Compound & Space group & Method & Formation energy [eV per atom] \\
\hline
Ca3Sc4Zn2 & C2/m & ML-DFT-r2SCAN & -0.05 \\
AlCaIn2Mg & I-4m2 & ML-DFT-r2SCAN & -0.33 \\
Cl5Nd3S2 & P2_1/c & ML-r²SCAN+rVV10 & -2.62 \\
Yb2Rh2In & Immm & ML-DFT-r2SCAN & -0.72 \\
YIr(CN)4 & I4/m & ML-DFT-r2SCAN & -0.20 \\
HgPd4Pm & F-43m & ML-DFT-r2SCAN & -0.63 \\
GdPdGe & Pmmn & ML-DFT-r2SCAN & -0.99 \\
AgAu2Bi2 & I4/m & ML-DFT-r2SCAN & 0.05 \\
Ga2Mg2N4Sr & P4/m & ML-r²SCAN+rVV10 & -0.87 \\
Co6PtSn4Y12 & Imm2 & ML-DFT-r2SCAN & -0.50 \\
TiMn5Al3Fe2Ir2 & P1 & ML-DFT-r2SCAN & -0.39 \\
La2O3Sc & Immm & ML-DFT-r2SCAN & -3.05 \\
Ba4Hf3O18Rh3Sr2 & Amm2 & ML-DFT-r2SCAN & -2.75 \\
BiCs4Cu2P & Amm2 & ML-DFT-r2SCAN & -0.36 \\
Bi7GeO28RhSi7 & P1 & ML-DFT-r2SCAN & -2.11 \\
Hf2ZrRu3 & P4/mmm & ML-DFT-r2SCAN & -0.82 \\
Al5Be24CaCo12Sc3 & P4/mmm & ML-DFT-r2SCAN & -0.28 \\
ErRu2Al2 & I4/mmm & ML-DFT-r2SCAN & -0.61 \\
Sb2SiZr6 & P-62m & ML-DFT-r2SCAN & -0.81 \\
AsKRh & P4/nmm & ML-rev-vdW-DF2 & -0.53 \\
In3Na4O8Tl & R-3m & ML-DFT-HSE06 & -1.51 \\
SrAgGe & P-6m2 & ML-DFT-r2SCAN & -0.48 \\
Ga5C3 & P-4m2 & ML-DFT-PBEsol & 0.18 \\
BaGdAuSe3 & Cmcm & ML-r²SCAN+rVV10 & -1.75 \\